# Predictions of a model fitted to DFT for possibly hypothetical materials (not first-principles results)

ML-r2SCAN+rVV10 predicts that Mg(NO3)2·2H2O [P2_1/c] has a bulk modulus of 28.2 GPa. ML-r2SCAN gives a (001) slab of MgAg6Si3 [P2_1/m] a surface energy per unit area of 0.72 J m⁻². ML-r2SCAN predicts that SrGaScTe4 [Pnma] has a bulk modulus of 35.9 GPa. an ML model of a dielectric-dependent hybrid + SOC gives LaAlxGa1−xO3 (x = 0.25)/BiAlO3, coherently strained to (001)-oriented Ba0.5Sr0.5HfO3 (remark: this method failed a lab check) a conduction-band offset (BiAlO3 minus LaAl0.25Ga0.75O3) of -2.01 eV. ML-r2SCAN gives FeCuC [R-3m] an estimated E_g of 0.00 eV. ML-r2SCAN gives Nb2SiNi10Rh2 [P4mm] a bulk modulus of 236 GPa. ML-r2SCAN+rVV10 with HSE06 band edges gives P-3m1 CaZn2P2(0001) on Fm-3m LaN(100) a valence-band offset (CaZn2P2 minus LaN) of 0.58 eV. ML-r2SCAN predicts that Cu and In on each other's sites in Zr2CuIn [I4/mmm] (charge: 0) has a formation energy of a close antisite pair of 0.70 eV.